## F7 La1 Ti1 in P2₁/c
ML-r2SCAN meta-GGA results
effective mass of holes: 22.2 m_0

## Ru2Ba3 in I4/mmm
ML-r2SCAN meta-GGA results
ΔH_f: 0.11 eV per atom

## VZn₃/CdSe(101̄0) Schottky contact
ML-r2SCAN with HSE06 band edges results
remark: this method failed a lab check
n-type barrier height: -0.05 eV

## As5 La6 S1 in Cmmm
ML-DFT (PBEsol) results
incompressibility: 74 GPa

## RbSr3Br7 in C2/m
ML-r2SCAN+rVV10, without spin-orbit coupling, averaged at 300 K, over all directions results
direction-averaged hole mass: 4.3 m_0

## K1 La1 Te2 in R3̄m, point defect F_Te
ML-r2SCAN+rVV10 with HSE06 band edges results
remark: further charges may be stable
charge-state transition level (+/0) referenced to the VBM: 2.11 eV

## GaN/In0.25Al0.625Ga0.125N on GaN(10−10)
ML-HSE06 + spin-orbit coupling results
remark: this method failed a lab check
conduction band offset (In₀.₂₅Al₀.₆₂₅Ga₀.₁₂₅N relative to GaN): -0.03 eV

## Ca2 Cd3 O55 V20 in C2/m
ML-r2SCAN meta-GGA results
remark: without LO-TO splitting
highest Γ-point phonon frequency: 1083 1/cm

## Re(0001) bonded to SrO(110)
ML-r2SCAN+rVV10 with HSE06 band edges results
n-type barrier height: 1.33 eV

## AlAs–GaAs₀.₈₁₂₅Sb₀.₁₈₇₅ heterointerface, coherently strained to (110)-oriented GaAs
ML-HSE06 + spin-orbit coupling results
remark: this method failed a lab check
conduction band offset (GaAs₀.₈₁₂₅Sb₀.₁₈₇₅ relative to AlAs): -0.03 eV

## PbO(100) (Pbcm) on InGaP₂(100) (P4̄m2) [zincblende (110)]
ML-r2SCAN+rVV10 with HSE06 band edges results
valence band offset (PbO relative to InGaP₂): -0.38 eV

## KCu3Ti2O6 in C2/m
ML-r2SCAN+U results
low-frequency dielectric constant: 19.3